Rough figures, taken from calculations and perturbed at random.

The entry for an In2Se3-oct/PtSe2 heterobilayer records the approximate r2SCAN+rVV10 with HSE06 band edges conduction band lineup (top layer measured from the bottom layer) as about -0.99 eV.
Our approximate r2SCAN+rVV10 with HSE06 band edges estimate of the conduction band lineup (top layer measured from the bottom layer) for a ZrSeS/PtSe2 heterobilayer is about -0.41 eV.
Within approximate r2SCAN+rVV10 with HSE06 band edges, the conduction band lineup (top layer measured from the bottom layer) for PtS2 on MoTeSe comes to about -0.34 eV.
For WSSe on WS2, the approximate r2SCAN+rVV10 with HSE06 band edges conduction band lineup (top layer measured from the bottom layer) is about 0.38 eV.
